Estimated by a model fitted to DFT

Q: What does ML-predicted r2SCAN+rVV10 give for Pm-3m TaIr3(111) deposited on Cmcm CaPtO3(001) (remark: this method failed a lab check: work of separation)?
A: The work of separation is 2.22 J/m².

Task: estimate the ML-predicted r2SCAN+rVV10 result for P6/mmm SrPd5(10-10) deposited on Fm-3m MgO(100) (remark: this method failed a lab check: work of separation).
Answer: work of separation 0.98 J/m²

Q: What does ML-predicted r2SCAN+rVV10 give for the N-terminated TaN(11−21) (ε-TaN type)–Ga(010) interface (remark: this method has passed no lab check, and failed one on pairs that react)?
A: The work of separation is 2 J/m².

Q: What does ML-predicted r2SCAN+rVV10 give for I4/mmm VNi3(112) deposited on Fm-3m PrH2(110)?
A: The work of separation is 2.46 J/m².

Q: What does ML-predicted r2SCAN+rVV10 give for the N-terminated δ-MoN-type MoN(11−20)–NiAl(110) interface (remark: this method has passed no lab check, and failed one on pairs that react)?
A: The work of separation is 1.63 J/m².

Q: What does ML-predicted r2SCAN+rVV10 give for C2/m TaAs2(20-1) deposited on Pm-3m LaPb3(100)?
A: The work of separation is 1.93 J/m².

Q: What does ML-predicted r2SCAN+rVV10 give for Fm-3m HgPo(100) deposited on I-42m Cu2ZnSiTe4(001) (remark: this method failed a lab check: work of separation)?
A: The work of separation is 0.61 J/m².

Task: estimate the ML-predicted r2SCAN+rVV10 result for Pm-3m ZrRu(100) deposited on P6_222 NbGe2(10-10).
Answer: work of separation 3.98 J/m²

Q: What does ML-predicted r2SCAN+rVV10 give for F-43m AlSb(111)B deposited on F-43m GaSb(111)A?
A: The work of separation is 2.14 J/m².

Q: What does ML-predicted r2SCAN+rVV10 give for P4/nmm TaMoN(001) on Fm-3m Cs2GeF6(110) (remark: this method failed a lab check: work of separation)?
A: The work of separation is 0.7 J/m².

Task: estimate the ML-predicted r2SCAN+rVV10 result for I4/mmm Pt2Si(100) on Fm-3m Ni(110).
Answer: work of separation 3.57 J/m²

Q: What does ML-predicted r2SCAN+rVV10 give for P6_3/mmc Ru(0001) deposited on Pnma SrGd2O4(001) (remark: this method failed a lab check: work of separation)?
A: The work of separation is 1.62 J/m².

Q: What does ML-predicted r2SCAN+rVV10 give for F-43m LiZnP(110) deposited on P6_3/mmc WS2(0001)?
A: The work of separation is 0.34 J/m².

Task: estimate the ML-predicted r2SCAN+rVV10 result for P4/mmm K2PtCl4(001) on I4/mmm PbF4(001).
Answer: work of separation 0.45 J/m²

Q: What does ML-predicted r2SCAN+rVV10 give for Cmcm ZrGe2(010) deposited on P4_2/mnm RuO2(100)?
A: The work of separation is 3.92 J/m².

Q: What does ML-predicted r2SCAN+rVV10 give for P6_3/mmc Ru(10-10) deposited on Pmmm KAuO2(010) (remark: this method failed a lab check: work of separation)?
A: The work of separation is 0.51 J/m².